Estimates from a network trained on simulations for materials that may not exist (not first-principles results):

ML-r²SCAN+rVV10 run on ZnRb₆As₂Te (R3̄m) finished: density of states effective mass of holes = 8.2 m_e
ML-r²SCAN+U+rVV10 run on KCaCrCl6 (P-31c) finished: density of states effective mass of holes = 9.7 m_e
ML-r2SCAN meta-GGA run on Al₂Gd₅H₃Br₆F₁₂ (Fdd2) finished: density of states effective mass of holes = 5.8 m_e
ML-r2SCAN meta-GGA run on Ti₅Ag₈O₁₄ (P1̄) finished: density of states effective mass of holes = 5.3 m_e
ML-r²SCAN+rVV10 run on ScZnLiTe₃ (Cmcm) finished: density of states effective mass of holes = 0.67 m_e
ML-r2SCAN meta-GGA run on BeLi₂Si₂O₆ (Fdd2) finished: density of states effective mass of holes = 8.5 m_e
ML-r²SCAN+rVV10 run on HfSnTe3 (Pnma) finished: density of states effective mass of holes = 0.94 m_e
ML-r²SCAN+rVV10 run on C₁₂H₁₂CdI₂N₂ (C2/c) finished: density of states effective mass of holes = 5.4 m_e
ML-r²SCAN+rVV10 run on OsRb₂I₆ (I4/mmm) finished: density of states effective mass of holes = 2.81 m_e
ML-r²SCAN+rVV10 run on ordered NaI₀.₅Br₀.₅ (R3̄m) finished: density of states effective mass of holes = 4.1 m_e
ML-r2SCAN meta-GGA run on Ag₂BO₃H (Pnma) finished: density of states effective mass of holes = 4.8 m_e
ML-r²SCAN+rVV10 run on CNa₄N₅Cl (Cc) finished: density of states effective mass of holes = 12.0 m_e
ML-r²SCAN+U run on Be2Fe3RhO8 (R-3m) finished: density of states effective mass of holes = 5.1 m_e
ML-r2SCAN meta-GGA run on VLiK₂S₄ (C2/m) finished: density of states effective mass of holes = 2.49 m_e
ML-r2SCAN meta-GGA run on TaSnAlO₆ (P3̄1c) finished: density of states effective mass of holes = 7.3 m_e
ML-r2SCAN meta-GGA run on SrCaHfZrO6 (F-43m) finished: density of states effective mass of holes = 5.5 m_e